Machine-learning estimates, not calculations

| Compound | Method | Remark | Work of separation W_sep [J m⁻²] |
|---|---|---|---|
| I4/m Ti5Te4(110) on Fm-3m TbAs(100) | ML-r2SCAN+rVV10 | - | 0.67 |
| titanium aluminide (110) on top of zinc oxide (11-20) | ML-r2SCAN+rVV10 | this method failed a lab check: work of separation | 2.24 |
| P-31m BaSb2O6(10-11) on F-43m InSb(110) | ML-r2SCAN+rVV10 | - | 0.63 |
| P4/nmm CuMnAs(001) on I4/m Hf5Te4(110) | ML-r2SCAN+rVV10 | - | 1.76 |
| LaMg2(111) on top of zirconium disilicide (010) | ML-r2SCAN+rVV10 | - | 2.88 |
| I4/mcm TiSb2(110) on I4/mmm Pt2Si(100) | ML-r2SCAN+rVV10 | - | 2.34 |
| Zr5Si3(0001) on top of magnesium(10-10) | ML-r2SCAN+rVV10 | - | 2.05 |
| SrPd5(0001) on top of PrCd(111) | ML-r2SCAN+rVV10 | - | 4.05 |